Machine-learning estimates, not calculations

ML-estimated r²SCAN+rVV10 predicts that HoTl (100) covered by LaNi<sub>2</sub> (100) has an ideal work of separation of 2.85 J/m2.